crystal; method; remark; n-type SBH [eV]
InGaAs2(110)–RuAs2 interface; ML-r²SCAN with HSE06 band edges; this method failed a lab check; 0.02
monolayer MoS2 on TiSe2; ML-r²SCAN+rVV10 with HSE06 band edges; this method failed a lab check; 1.24